compound & symmetry & system & functional & E_vac − E_VBM [eV] \\
\hline
Ca3Si2As4 & C2/c & (101) surface & ML-r2SCAN+rVV10 & 4.26 \\
SrInGaO4 & Pnma & (102) surface & ML-r2SCAN meta-GGA & 5.35 \\
monoclinic Tl2AgTaTe4(010) slab & #15 & - & ML-r2SCAN+rVV10 & 4.97 \\
rhombohedral Li8ZrO6(10-14) slab & #148 & - & ML-r2SCAN meta-GGA & 4.60 \\
hexagonal Y3LaO6(11-20) slab & #174 & - & ML-r2SCAN+rVV10 & 5.12 \\
K2TaNbO6 & R3m & (0001) surface & ML-r2SCAN meta-GGA & 4.90 \\
TlLaS2 & R-3m & (01-12) surface & ML-r2SCAN+rVV10 & 5.04 \\
tetragonal YZr2V4Cu9O20(102) slab & #82 & - & ML-r2SCAN meta-GGA & 4.92 \\